ML-r²SCAN gives LaNbO4 (P2/c) an electronic polarisability of 10.7 Å³ per formula unit.